# Surrogate-model predictions

- Zn3In on amorphous ZrO2: ML-r2SCAN meta-GGA (remark: a learned potential made the glass) unrelaxed W_sep 0.6 J/m2